# Output of a DFT surrogate for materials that may not exist

Calculations on ZnSe(110) deposited on SrMg$_2$As$_2$(0001), coincidence cell 2 with ML-r²SCAN+rVV10 (remark: this method failed a lab check) yield a work of separation W$_{sep}$ of 0.6 J m-2.
With ML-r²SCAN+rVV10, we obtain for In$_4$Sn$_3$O$_{12}$(001) deposited on LuNbO$_4$(22$\bar{1}$), coincidence cell 3 (remark: this method failed a lab check) a work of separation W$_{sep}$ of 2.1 J m-2.
With ML-r²SCAN+rVV10, we obtain for SiSe$_2$(010) deposited on monoclinic HfZrO$_4$(001) [ferroelectric hafnia (100)] (remark: this method failed a lab check) a work of separation W$_{sep}$ of 0.3 J m-2.
With ML-r²SCAN+rVV10, we obtain for P4/nmm AcOCl(001) on Ia-3 Lu2O3(110) (remark: this method failed a lab check) a work of separation W$_{sep}$ of 0.6 J m-2.
Calculations on LiZn(100) deposited on BaHfN$_2$(001) with ML-r²SCAN+rVV10 (remark: this method failed a lab check) yield a work of separation W$_{sep}$ of 1.0 J m-2.
Calculations on R-3c GaF3(01-12) on I4/mmm Li2CN2(101) with ML-r²SCAN+rVV10 (remark: this method failed a lab check) yield a work of separation W$_{sep}$ of 0.7 J m-2.
With ML-r²SCAN+rVV10, we obtain for Ag(100) deposited on TaO$_2$(100) (remark: this method failed a lab check) a work of separation W$_{sep}$ of 0.8 J m-2.
With ML-r²SCAN+rVV10, we obtain for TaRu(101) deposited on cubic ZnS(110) (remark: this method failed a lab check) a work of separation W$_{sep}$ of 2.1 J m-2.
With ML-r²SCAN+rVV10, we obtain for P-3m1 HfS2(0001) on I4/mmm Ba2ZrO4(001) (remark: this method failed a lab check) a work of separation W$_{sep}$ of 0.4 J m-2.
Calculations on K2PtCl4 (100) (P4/mmm)/Cu (110) (Fm-3m), coincidence cell 4 with ML-r²SCAN+rVV10 (remark: this method failed a lab check) yield a work of separation W$_{sep}$ of 0.6 J m-2.
Calculations on P63/mmc Mg(10-11) on P63mc CdSe(11-20) with ML-r²SCAN+rVV10 (remark: this method failed a lab check) yield a work of separation W$_{sep}$ of 0.9 J m-2.
Calculations on Ti$_3$Se$_4$(10$\bar{1}$0) deposited on ZrSiO$_4$(110) with ML-r²SCAN+rVV10 (remark: this method failed a lab check) yield a work of separation W$_{sep}$ of 1.1 J m-2.
With ML-r²SCAN+rVV10, we obtain for cubic HfO$_2$(111) deposited on Ba$_3$SnO(111) (remark: this method failed a lab check) a work of separation W$_{sep}$ of 1.1 J m-2.
With ML-r²SCAN+rVV10, we obtain for Sc$_2$O$_3$(100) deposited on Ba$_4$Sb$_2$O(101) (remark: this method failed a lab check) a work of separation W$_{sep}$ of 1.6 J m-2.
Calculations on P63/mmc Sr(10-10) on Fd-3m C(100), fit 2 with ML-r²SCAN+rVV10 (remark: this method failed a lab check) yield a work of separation W$_{sep}$ of 2.8 J m-2.
Calculations on Cmcm La3TaO7(110) on P63/mmc MoTe2(0001) with ML-r²SCAN+rVV10 (remark: this method failed a lab check) yield a work of separation W$_{sep}$ of 0.4 J m-2.
Calculations on CaAgP(10$\bar{1}$0) deposited on Ba$_3$Nb$_2$O$_8$(01$\bar{1}$5) with ML-r²SCAN+rVV10 (remark: this method failed a lab check) yield a work of separation W$_{sep}$ of 1.2 J m-2.
With ML-r²SCAN+rVV10, we obtain for YZn(110) deposited on Cu$_2$O(111) (remark: this method failed a lab check) a work of separation W$_{sep}$ of 3.2 J m-2.
With ML-r²SCAN+rVV10, we obtain for cubic CsPbBr$_3$(110) deposited on LaSb$_5$O$_{12}$(10$\bar{1}$4) (remark: this method failed a lab check) a work of separation W$_{sep}$ of 0.7 J m-2.
With ML-r²SCAN+rVV10, we obtain for tetragonal BaTiO$_3$(110) deposited on CaCN$_2$(01$\bar{1}$2) (remark: this method failed a lab check) a work of separation W$_{sep}$ of 1.1 J m-2.
Calculations on Pnma Cd2GeAs4(001) on I41/a HfGeO4(001) with ML-r²SCAN+rVV10 (remark: this method failed a lab check) yield a work of separation W$_{sep}$ of 0.5 J m-2.
Calculations on cubic CuI(110) deposited on Ge(110), coincidence cell 3 with ML-r²SCAN+rVV10 (remark: this method failed a lab check) yield a work of separation W$_{sep}$ of 1.0 J m-2.
With ML-r²SCAN+rVV10, we obtain for LaNi$_2$(111) deposited on InSe(0001) [P6$_3$/mmc], coincidence cell 2 (remark: this method failed a lab check) a work of separation W$_{sep}$ of 1.6 J m-2.
With ML-r²SCAN+rVV10, we obtain for LiCl(100) deposited on KNiF$_3$(100) (remark: this method failed a lab check) a work of separation W$_{sep}$ of 0.7 J m-2.